Estimates for ideal, clean interfaces

Compound; Method; Remark; Work of separation [J/m²]
cubic Mo3Ge(100) deposited on monoclinic ZrS3(001); ML-estimated r2SCAN+rVV10; this method failed a lab check: work of separation; 2.1